| Crystal | Space group | Theory | Remark | Result |
|---|---|---|---|---|
| non-crystalline Ge49Te19S32 (at.%) | - | ML-r2SCAN+rVV10 | a learned potential made the glass | E-modulus 31.4 GPa |
| orthorhombic BaGa2B2O7(100) slab | #63 | ML-r2SCAN | - | specific surface energy 0.98 J/m² |
| Pd(111)/rutile-structured ZnF2(110) | - | ML-r2SCAN+rVV10 with HSE06 band edges | - | n-type Schottky barrier 1.90 eV |
| Sr(111) on MgWO4(010) (wolframite structure) | - | ML-r2SCAN+rVV10 | this method failed a lab check | work of separation 1.15 J/m² |